Estimates, from a fitted model

Each compound, then its ML-estimated band gap energy [eV]
Li5DySe4: 2.8
In₀.₂₅Ga₀.₇₅Sb: 0.51
Cs2 Ge3 Hg1 S8: 2.9
Sc₂Ti₀.₆Zr₀.₄O₅ (C2/c, no. 15): 3.9
Sr1.9Ba0.1Al2O5: 6.1
B2 Ba2 O6 Sr1: 5.7
Cs₄MnSe₄Li₀.₂₅H₀.₇₅O₀.₅: 1.7
As1 Mn1 Se3: 1.6
Ca7 Cu1 Ir2 O12: 0.9
Ga₀.₇₉₆In₀.₂₀₄As₀.₀₃Sb₀.₉₇: 0.52
TlCu2SbSe4: 0.8
In₂S₂.₄₂Se₀.₅₈: 2.0
Mg0.79Mn0.21SiN2: 4.4
Pb₀.₆₄Sn₀.₃₆Se: 0.08
S2 Sc2 Se6 Sr1 Zn4: 1.9
As2 Ge3 O6: 3.1
In2 S6 Si1 Sn1 (Fdd2, no. 43): 2.1
NaNi₀.₈₅Mn₀.₁₅F₃ (Pnma, no. 62): 4.6
Br6 Cs2 Eu1 Tl1: 2.2
Sr₃Sc₂Cu₂S₁.₆Mo₀.₄O₅: 2.4
Na₁.₂₃Ag₀.₇₇MoO₄: 3.4
Dy₀.₁In₁.₉H₆Se₃O₁₂: 4.7
Bi4 Ga2 Pb4 S13: 1.3
Li8Co3PtI6Cl12: 2.1
Bi1 F5 Sb2 Se4 Sr2: 1.6
K5.4Cs0.6Cl4O: 4.1
Al₀.₅I₁.₅Ni: 2.7
Ni₀.₉₄Hg₀.₀₆BiO₃: 1.2
Cu₃N₀.₉₉Cs₀.₀₁O₀.₃₉₆: 1.6
Cu1 Ge3 Li2 S8: 2.4
Cd₀.₉₆Ga₀.₀₄S: 2.5
Cs₀.₇₅K₂.₂₅Sb₂Cl₉: 3.0